Crystal  Method  Unrelaxed separation energy per unit area [J m-2]
monolayer PtTe2 on Pt(100)  ML-r²SCAN+rVV10  2.09
1L-α-In₂Se₃ (octahedral In down) on a Sb(011̄2) electrode  ML-r²SCAN+rVV10  0.36
1L-PdSe₂ on an Ag(111) electrode  ML-r²SCAN+rVV10  0.99
monolayer PdSe2 on Al(111)  ML-r²SCAN+rVV10  2.28
monolayer α-In2Se3 (tetrahedral In down) on VS2  ML-r²SCAN+rVV10  0.25
1L-ZrSe₃ on a TiTe₂ electrode  ML-r²SCAN+rVV10  0.28
monolayer GaSe on Co(10-10)  ML-r²SCAN+rVV10  0.79
1L-phosphorene on a Mo(100) electrode  ML-r²SCAN+rVV10  6.31